Surrogate-model predictions

compound & theory & remark & work of separation [J/m²] \\
\hline
ScPt3(111)/ScAl3(111) stack & ML-r2SCAN+rVV10 & - & 4.33 \\
YPd3(111)/rhombohedral Ga2O3(0001) stack & ML-r2SCAN+rVV10 & this method failed a lab check: work of separation & 2 \\
Au(100)/Mo(100) stack & ML-r2SCAN+rVV10 & - & 3.57 \\
P4/nmm InBi(102) on Pnnm CrB4(001) & ML-r2SCAN+rVV10 & - & 1.78 \\
Sn-terminated CaSnO3(010)/Ru(0001) interface & ML-r2SCAN+rVV10 & this method failed a lab check: a work of adhesion's change between two substrates & 2.34 \\
Al(111)/Bi2MgO6(101) stack & ML-r2SCAN+rVV10 & this method failed a lab check: work of separation & 8.43 \\
TaC(100)/Y2BiO2(103) stack & ML-r2SCAN+rVV10 & - & 1.38 \\
Pmn21 Te2SO7(010) on P42/mnm TiO2(100) & ML-r2SCAN+rVV10 & - & 0.32 \\